Estimates for ideal, clean interfaces

With estimated r²SCAN+rVV10, we obtain for hexagonal SrPd$_5$(10$\bar{1}$0) deposited on orthorhombic cobalt sulfarsenide (010) (remark: this method failed a lab check: work of separation) a work of separation of 1.9 J/m².

Calculations on P4/mmm SrNb4O6(001) on Fm-3m TbAs(100) with estimated r²SCAN+rVV10 yield a work of separation of 1.7 J/m².